ML estimates for known or invented materials.

crystal, symmetry, method, remark, result
amorphous Si65Ca35 oxynitride with 48% N, -, ML-r2SCAN+rVV10, a learned potential made the glass, per-atom formation energy -2.22 eV per atom
film of Sb3Ru on amorphous Al2O3, -, ML-r2SCAN, a learned potential made the glass; this method failed a lab check, eWF 4.73 eV
ZrB3, P-3m1, ML-r2SCAN, without LO-TO splitting, ω_max(Γ) 987 cm-1
ordered Zr0.75Ti0.25Co2, R3m, ML-r2SCAN, -, ħω_p 2.70 eV
ZrSe3(001) on hexagonal MoTe2(0001), -, ML-r2SCAN+rVV10 with HSE06 band edges, -, valence-band edge of the film above that of the substrate -0.46 eV
CsZr3InBi4 intermetallic, P6/mmm, ML-r2SCAN+rVV10, -, formation energy per atom -0.44 eV per atom
a-Hf34.5Sr1.1O53.5N11, -, ML-r2SCAN+rVV10, a learned potential made the glass, modulus of elasticity in tension 153 GPa
Mn16Te7SeO48, P42/mnm, ML-DD-r2SCANH with spin-orbit coupling, -, predicted energy band gap 2.25 eV